Estimated by a model fitted to DFT

| Formula | Symmetry | System | Method | Remark | Result |
|---|---|---|---|---|---|
| β-Si3N4 | - | C_Si-Ga_Si pair | surrogate HSE06 | shallow levels aren't counted | ε(-1/-3) referenced to the valence band edge 4.68 eV |
| bixbyite In2O3 | Ia-3 | gallium at an oxygen site paired with an extra, interstitial chromium atom | ML-predicted HSE06 | shallow levels aren't counted | (+1/0) level measured from the valence band maximum 2.53 eV |
| HfO2 | Pca21 | Li on Hf's site next to Si on Hf's site | estimated HSE06 | shallow levels aren't counted | transition level above valence band (-3/-5) 5.61 eV |
| rock-salt MgO | - | complex of F substituting for O and In replacing a Mg atom | estimated HSE06 | shallow levels aren't counted | +1/0 charge-state transition energy above the VBM 5.73 eV |
| θ-Al2O3 | - | one S atom in place of a host O atom with substitutional Li on the Al site as its nearest neighbour | estimated HSE06 | shallow levels aren't counted | location of ε(+4/+3) above the valence band edge 0.72 eV |
| 4H-SiC | - | Cu atom at an interstitial site beside As at a C site | ML-predicted HSE06 | shallow levels aren't counted | thermodynamic +2/0 level above the valence band 2.14 eV |
| zinc-blende GaSb | - | substitutional Ge on the Ga site adjacent to a single W atom replacing Ga | ML-estimated HSE06 | shallow levels aren't counted | thermodynamic +1/0 level above the valence band 0.51 eV |
| monoclinic Ga2O3 | - | Nb atom occupying a Ga site paired with interstitial Cu | estimated HSE06 | shallow levels aren't counted | position of the +3/+2 level above the VBM 2.42 eV |
| hexagonal La2O3 | - | Li replacing a La atom paired with substitutional W on the La sublattice | ML-estimated HSE06 | shallow levels aren't counted | thermodynamic 0/-1 level above the valence band 3.26 eV |
| rutile SnO2 | P42/mnm | nearest-neighbour configuration of the C-on-O substitution and Be at a site normally held by Sn | ML-HSE06 | shallow levels aren't counted | +4/+2 thermodynamic level (from VBM) 1.68 eV |
| alpha-Ge | - | substitutional O on the Ge sublattice beside B at a Ge site | estimated HSE06 | shallow levels aren't counted | ε(+1/0) − E_V 0.38 eV |
| alpha-quartz SiO2 | - | Mg_Si substitutional defect as a nearest neighbour of a single Si vacancy | surrogate HSE06 | shallow levels aren't counted | -4/-5 charge-state transition energy above the VBM 6.52 eV |
| diamond | - | sulfur replacing a carbon atom paired with a Cl_i interstitial | surrogate HSE06 | shallow levels aren't counted | energy of the +3/+2 transition above the valence band top 0.18 eV |
| zinc-blende GaAs | F-43m | C_As-Ni_i pair | ML-HSE06 | shallow levels aren't counted | +1/0 thermodynamic level (from VBM) 0.3 eV |
| wurtzite GaN | P63mc | nearest-neighbor pair of a vacant Ga site and Ag at a Ga site | estimated HSE06 | shallow levels aren't counted | (-1/-2) level measured from the valence band maximum 2.06 eV |
| cuprite Cu2O | - | Sn atom occupying a Cu site beside a Sc atom occupying a Cu site | surrogate HSE06 | shallow levels aren't counted | transition level above valence band (+3/+2) 0.44 eV |